Machine-learning estimates, not calculations

[ML-predicted r2SCAN+rVV10] P-3m1 SrZn2P2(0001) on I4/mcm TlInTe2(100): work of separation = 0.44 J/m²
[ML-predicted r2SCAN+rVV10] cubic BaSnO3(110)/tetragonal BiOI(001) interface: work of separation = 0.34 J/m²
[ML-predicted r2SCAN+rVV10] orthorhombic HfSi2(001)/α-Co2Si(001) interface: work of separation = 3.77 J/m²
[ML-predicted r2SCAN+rVV10] orthorhombic perovskite SrNbO3(010)/cubic LaMg(100) interface: work of separation = 2.88 J/m²
[ML-predicted r2SCAN+rVV10] P-3m1 Ti2O(0001) on I-42m Cu2CdSnTe4(101) (remark: this method failed a lab check: work of separation): work of separation = 2.73 J/m²
[ML-predicted r2SCAN+rVV10] Fm-3m DyH2(110) on F-43m GaN(110) (remark: this method failed a lab check: work of separation): work of separation = 1.91 J/m²
[ML-predicted r2SCAN+rVV10] hexagonal Ti2AlC(0001)/cubic ZrO2(111) interface (remark: this method failed a lab check: work of separation): work of separation = 2.47 J/m²
[ML-predicted r2SCAN+rVV10] hexagonal Sr(10-10)/tetragonal La2O2Te(101) interface (remark: this method failed a lab check: work of separation): work of separation = 1 J/m²
[ML-predicted r2SCAN+rVV10] body-centered cubic Li(100)/tetragonal YSi2(001) interface: work of separation = 2.05 J/m²
[ML-predicted r2SCAN+rVV10] cubic LaRu2(110)/orthorhombic BaB2Se6(001) interface (remark: this method failed a lab check: work of separation): work of separation = 1.93 J/m²
[ML-predicted r2SCAN+rVV10] tetragonal Hf2Si(101)/hexagonal Ti2AlC(0001) interface: work of separation = 3.83 J/m²
[ML-predicted r2SCAN+rVV10] tetragonal Ti4O5(001)/tetragonal Ag2BaGeS4(001) interface (remark: this method failed a lab check: work of separation): work of separation = 1.11 J/m²
[ML-predicted r2SCAN+rVV10] body-centered cubic Ra(110)/orthorhombic PtSi(101) interface: work of separation = 2.04 J/m²
[ML-predicted r2SCAN+rVV10] cubic Cu3NbS4(110)/pyroxene-type BiGaO3(001) interface: work of separation = 0.69 J/m²
[ML-predicted r2SCAN+rVV10] body-centered cubic W(111)/cubic Laves phase YRh2(100) interface: work of separation = 4.65 J/m²
[ML-predicted r2SCAN+rVV10] F-43m ZnS(110) on Ibam Ba2ZnBi2(011): work of separation = 0.65 J/m²
[ML-predicted r2SCAN+rVV10] face-centered cubic Au(110)/rhombohedral RbHoS2(11-20) interface (remark: this method failed a lab check: work of separation): work of separation = 1.04 J/m²
[ML-predicted r2SCAN+rVV10] rhombohedral KErTe2(0001)/orthorhombic SrCaSn(001) interface: work of separation = 0.58 J/m²
[ML-predicted r2SCAN+rVV10] trigonal Ta2C(0001)/cubic ZnSe(111)A interface (remark: this method failed a lab check: work of separation): work of separation = 2.18 J/m²
[ML-predicted r2SCAN+rVV10] cubic Co2MnGa(110)/trirutile-type Bi2MgO6(110) interface (remark: this method failed a lab check: work of separation): work of separation = 4.35 J/m²
[ML-predicted r2SCAN+rVV10] tetragonal ThOTe(001)/tetragonal ZnSnAs2(100) interface: work of separation = 0.37 J/m²
[ML-predicted r2SCAN+rVV10] I-42m Cu2CdSnTe4(101) on Immm LiC(101): work of separation = 0.42 J/m²
[ML-predicted r2SCAN+rVV10] Cmmm Nb5B6(010) on Pbca HfO2(010) (remark: this method failed a lab check: work of separation): work of separation = 2.9 J/m²
[ML-predicted r2SCAN+rVV10] I-4 Ti3Ge(110) on Pm-3m TmAu(111): work of separation = 2.55 J/m²